# Neural-network predictions for materials that may not exist (not first-principles results)

Pm-3m ZrRh3(111) on Fd-3m C(110), fit 3 / ML-r2SCAN+rVV10 with HSE06 band edges (remark: this method failed a lab check) / electron barrier 4.32 eV
Mg6PbO8 [Fm-3m], at 300 K / ML-r²SCAN / isotopically pure lattice thermal conductivity 7.2 W/(m K)
Zr0.9Zn0.1O1.9 deposited on 4H-SiC / ML-r2SCAN with hybrid band edges (remark: a learned potential made the glass; this method failed a lab check) / electron barrier 0.33 eV
a-As11Ge17Se28Te44 / ML-HSE (remark: a learned potential made the glass) / estimated gap without tail states 1.59 eV
SnAsSe [C2] / ML-r²SCAN / electronic permittivity by r2SCAN 12.0
a-Ta2O5-Nb2O5-WO3 (29.5 mol% Ta2O5 and 25.6 mol% Nb2O5, balance WO3) / ML-r2SCAN+rVV10 (remark: a learned potential made the glass) / density 5.52 g/cm³
a-Zr0.9Ba0.1OxNy (N/(N+O) = 0.5) / ML-r2SCAN+rVV10 (remark: a learned potential made the glass) / density 5.50 g/cm³
Ca6TiO8 (calcium titanium oxide) [Fm-3m], native oxygen interstitial (O_i) / ML-r2SCAN with HSE06 band edges (remark: further charges may be stable) / transition level above valence band (+1/0) 1.10 eV
K3LiGeO4 [P21/c], temperature: 300 / ML-r²SCAN / mean lattice thermal conductivity with one isotope of each element at 300 K by the Boltzmann equation in r2SCAN 1.01 W/(m K)
a-Ga23Se29Te48 / ML-r2SCAN+rVV10 (remark: a learned potential made the glass) / density 5.19 g/cm³
MgZrMo3O12 (zirconium magnesium molybdate) [Pna21] / ML-r²SCAN / hole mass 14.0 m_e
BaCuAsO5H [P212121] / ML-r²SCAN / mean electron effective mass 7.8 m_e